Approximate values from a learned model for materials that may not exist.

We ran ML-r2SCAN on an Ir/GaN(0001) Schottky contact and found that its γ_int is 1.43 J m⁻².
When Cr(110) on CaWO4(001) (scheelite structure) is calculated with ML-r²SCAN+rVV10 with HSE06 band edges, the n-SBH is 1.14 eV.
When Sc9BiSe9S2 (P-6m2, #187) is calculated with ML-r²SCAN+rVV10, the enthalpy of formation is -1.87 eV per atom.
When a Mg_Sr center in Sr2MgSi2O7 (distrontium magnesium disilicate) (C2/c, #15) is calculated with ML-r²SCAN with HSE06 band edges (remark: further charges may be stable), the charge-state transition level (0/+) referenced to the VBM is 1.05 eV.
We ran ML-r2SCAN on Na2Sr2TeO6 (R-3m, #166) and found that its conduction-band effective mass is 0.47 mₑ.
When a crystalline TaSnC2 gate on Al2O3, interfacial oxygen 7 nm⁻² is calculated with ML-r2SCAN (remark: a learned potential made the glass), the ideal work of separation with unrelaxed surfaces is 1.70 J m⁻².
When MgTaRuRh (F-43m, #216) is calculated with ML-r2SCAN, the shear modulus is 112 GPa.
We ran ML-r²SCAN+rVV10 with HSE06 band edges on a W_Sb center in K3Sb (tripotassium antimonide) (Fm-3m, #225) (remark: further charges may be stable) and found that its charge-state transition level (0/+) referenced to the VBM is 0.83 eV.
When KGa6CuHg5S15 (P1) is calculated with ML-r2SCAN, the optical dielectric constant calculated with r2SCAN is 6.53.
When Na3GaTe3 (Cmce, #64) is calculated with ML-r²SCAN+rVV10, the predicted E_gap is 1.71 eV.
When diffusion of interstitial vanadium in Cs2VSe3 (C2/m, #12) (ion charge: 3, path: the easiest) is calculated with ML-r²SCAN+rVV10 on a learned potential's paths, the migration energy ΔE_m is 0.75 eV.
When trigonal AgScSe2(10-10) deposited on rhombohedral NaTmS2(10-14) is calculated with ML-r²SCAN+rVV10 with HSE06 band edges (remark: 4f levels left out), the valence band offset ΔE_v (positive if lower in NaTmS2) is 1.30 eV.
We ran ML-r²SCAN+rVV10 on the Cu3Au(111)/monolayer WSSe (Se side down) junction and found that its work of separation without relaxation is 0.65 J m⁻².
We ran ML-DD-RSH-CAM on a H_i center in AmSF (P4/nmm, #129) (remark: further charges may be stable) and found that its charge-state transition level (0/+) referenced to the VBM is 1.76 eV.
We ran an ML model of a dielectric-dependent hybrid with spin–orbit coupling on K0.5Ag0.5NbO3/NaNbO3 on BaHf0.25Ti0.75O3(001) (remark: this method failed a lab check) and found that its valence band offset ΔE_v (positive if lower in NaNbO3) is 0.18 eV.
When a-Si0.84Li0.16Ox is calculated with ML-r²SCAN with HSE06's shift (remark: a learned potential made the glass; this method failed a lab check), the predicted Tauc gap is 7.36 eV.